Machine-learning estimates, not calculations

α-quartz SiO2, Sc on the Si sublattice paired with an extra K atom between lattice sites at nearest-neighbour distance by estimated HSE06 → binding energy (positive if they attract) (Sc_Si(0) + K_i(+1) → Sc_Si–K_i(+1)) 0.76 eV
wurtzite AlN, substitutional Mg on the Al site with Sc on the Al sublattice as its nearest neighbour by ML-HSE06 (remark: shallow levels aren't counted) → distance of the 0/-1 level below the conduction band 4.88 eV
crystalline InGaZnO4, with Ga and Zn ordered in rows, complex of lutetium at a gallium site and sodium at a zinc site by ML-estimated HSE06 → binding energy associated with Lu_Ga(0) + Na_Zn(0) → Lu_Ga–Na_Zn(0) 0.15 eV
4H-SiC (P63mc), single C vacancy and the Si_C substitutional defect side by side by ML-predicted HSE06 → binding energy for E_F pinned at the conduction band's bottom 1.37 eV
zinc-blende GaAs, Ag on Ga's site next to Si on As's site by surrogate HSE06 → binding energy (positive if they attract) (between neutral defects) 0.46 eV
In0.5Ga0.5As, with In and Ga in alternate (001) planes (the real alloy is mostly random), Fe_i-Ni_i pair by estimated HSE06 → energy released by the reaction Fe_i(0) + Ni_i(0) → Fe_i–Ni_i(0) 0.25 eV
silicon, Si-site H with an adjacent Si vacancy [+1] by ML-HSE06 → long-range migration barrier 1.58 eV
Hf0.5Zr0.5O2 in hafnia's polar orthorhombic form, with Hf and Zr in alternate (001) planes, V_Zr defect and the Be_i defect side by side by ML-estimated HSE06 (remark: shallow levels aren't counted) → E(+2/+1) − E_VBM 1.09 eV
polar orthorhombic HfO2 (Pca21), substitutional arsenic on the oxygen sublattice paired with magnesium in place of one hafnium atom by ML-HSE06 (remark: shallow levels aren't counted) → transition level for +3/+1 relative to the VBM 2.29 eV
2H-WS2, first-neighbour pair formed by As substituting for S and the Ti_W substitutional defect by ML-predicted HSE06 → binding energy (positive if they attract) (between neutral defects) 0.34 eV
zinc-blende ZnS, N_S-Zr_Zn pair by ML-HSE06 (remark: shallow levels aren't counted) → energy of the +1/-1 transition above the valence band top 2.79 eV
fluorite CaF2, interstitial Mo carrying total charge 0 by ML-estimated HSE06 → energy barrier for diffusion (excluding formation) 1.27 eV
cubic Y2O3 (Ia-3), Be_Y substitutional defect immediately neighbouring substitutional Zn on the Y site by ML-estimated HSE06 → binding energy (positive if they attract) (Be_Y(0) + Zn_Y(-1) → Be_Y–Zn_Y(-1)) 0.6 eV
theta-Al2O3, nearest-neighbour configuration of a single Y atom replacing Al and substitutional Cl on the O site by estimated HSE06 → binding energy (positive if they attract) (Cl_O(+1) + Y_Al(+1) → Cl_O–Y_Al(+2)) 0.16 eV
garnet Y3Al5O12, W on interstitial sites with charge 0 by estimated HSE06 → rate-limiting migration barrier 1.32 eV
quartz-type GeO2, nearest-neighbour pair of an extra Ni atom between lattice sites and Sn occupying one Ge site by ML-estimated HSE06 → binding energy (positive if they attract) (Fermi level at mid-gap) 0.33 eV
bixbyite In2O3, In_O-Nb_In pair by estimated HSE06 (remark: shallow levels aren't counted) → +3/+2 ionization level above the VBM 1.29 eV
GaP, Be_i carrying total charge 0, zinc-blende by ML-estimated HSE06 → rate-limiting migration barrier 0.84 eV
C54 TiSi2, La substituting Ti and migrating via a Ti vacancy by ML-r2SCAN → migration barrier 3.95 eV
rock-salt TiC, Ni_C bound to a nearest-neighbour C vacancy by ML-predicted r2SCAN → diffusion barrier 4.35 eV
diamond (C), V_C-Cu_i complex by ML-HSE06 → fixed-charge binding energy (q = -1) 6.83 eV
β-Si3N4 (P63/m), Ca on Si's site next to Ga on N's site by estimated HSE06 (remark: shallow levels aren't counted) → ε(+4/+3) above the valence band maximum 0.44 eV
ZrO2 (P42/nmc), Si atom at an interstitial site, q = 0, tetragonal by ML-predicted r2SCAN → long-range migration barrier 1.38 eV
anatase TiO2, complex of a carbon atom occupying a titanium site and molybdenum in place of one titanium atom by ML-predicted HSE06 → binding energy, neutral complex from neutral partners 0.33 eV
wurtzite GaN, Be_Ga-La_Ga complex by ML-estimated HSE06 (remark: shallow levels aren't counted) → 0/-1 thermodynamic level (from VBM) 0.91 eV
zinc-blende InP (F-43m), 1NN complex of As on the In sublattice with a single C atom replacing P by estimated HSE06 → fixed-charge binding energy (q = 0) 0.58 eV
h-BN (P63/mmc), nearest-neighbor pair of a F atom at an interstitial site and a Be atom occupying a B site by ML-HSE06 → pair binding energy (Be_B(-1) + F_i(-1) → Be_B–F_i(-2)) -0.56 eV
cubic Sc2O3 (Ia-3), Ga on O's site next to Zn on Sc's site by estimated HSE06 → binding energy (positive if they attract) (Ga_O(+1) + Zn_Sc(-1) → Ga_O–Zn_Sc(0)) 1.9 eV
ZnSe (F-43m), migration of interstitial Sn, zinc-blende, charge +2 by surrogate HSE06 → rate-limiting migration barrier 1.04 eV
wurtzite ZnO (P63mc), nearest-neighbor pair of a hydrogen interstitial and niobium replacing a zinc atom by surrogate HSE06 → Fermi-level-dependent binding energy at the conduction band's bottom -0.33 eV
La2O3, interstitially diffusing Ni, q = +1, hexagonal by ML-r2SCAN → kinetic barrier to long-range diffusion 0.67 eV
cubic BAs, fluorine substituting for arsenic paired with a missing boron atom by ML-HSE06 → charge-conserving binding energy for F_As(+1) + v_B(0) → F_As–v_B(+1) 2.69 eV